Sr2Ge2Se5 in Cmmm was studied in ML-HSE06, where its estimated band gap equals 1.09 eV.

Within ML-PBEsol, thallium gallium sulfide in R-3m is found to have a bulk modulus of 58 GPa.

The (1 1 1) surface plane of chlorine dioxide in Fm-3m was studied in ML-r2SCAN, where its surface energy equals 0.03 J/m2.

K2Ni2O3 in C2 was studied in ML-r2SCAN, where its estimated band gap equals 0.86 eV.